Calculated results with some random noise added

Q: What does approximate HSE06 give for a missing indium atom beside zinc on the gallium site in CuAu-I ordered InGaAs2 (P-4m2) (an ordered alloy) (remark: Zn_Ga–v_In(0) can rearrange into a lower defect; the host may rearrange around Zn_Ga–v_In(0); v_In can rearrange into a lower defect)?
A: The binding energy at E_F = mid-gap is 0.38 eV.

Q: What does approximate HSE06 give for the Cr interstitial in charge state +1 in bulk hexagonal BN (unpaired electrons: 5)?
A: The migration barrier (within the (0 0 1) plane) is 0.21 eV.

Task: estimate the approximate HSE06 result for the nearest-neighbour pair of Mg at a site normally held by Al and the O monovacancy in sapphire (Al2O3).
Answer: binding energy of the pair in charge state 0 0.88 eV

Q: What does approximate r2SCAN give for interstitially diffusing Sn carrying total charge 0 in SiO2 (α-quartz) (remark: r2SCAN's barrier changed by +0.57 eV from the smaller supercell to the larger, so it may not be converged in the cell's size; The lowest form's or the saddle's largest moves, in the smaller cell and then in HSE06, add up to over 0.8 Å, so HSE06's value is less sure)?
A: The migration barrier (along [0 0 1]) is 0.28 eV.

Task: estimate the approximate HSE06 result for a C interstitial beside substitutional Sn on the Si sublattice in diamond cubic Si.
Answer: transition level above valence band (+1/0) 0.45 eV

Q: What does approximate HSE06 give for the nearest-neighbour configuration of the B-on-Al substitution and O on the N sublattice in wurtzite AlN?
A: The 0/-1 charge-state transition energy above the VBM is 5.04 eV.

Task: estimate the approximate HSE06 result for Ti_int(+2) in Y3Al5O12 (Ia-3d) (garnet, unpaired electrons: 2).
Answer: migration enthalpy (in all three dimensions) 0.2 eV

Task: estimate the approximate r2SCAN result for the Mg interstitial, q = +2 in La2O3 (hexagonal) (remark: The lowest form's or the saddle's largest moves, in the smaller cell and then in HSE06, add up to over 0.8 Å, so HSE06's value is less sure).
Answer: energy barrier for diffusion (excluding formation) (within the (0 0 1) plane) 0.32 eV